According to ML-r²SCAN with HSE06 band edges, Sn incorporated on the As sublattice (SnAs) in As2CaMg2 [No. 164] (remark: further charges may be stable) has a transition level above valence band (+1/0) of 0.16 eV.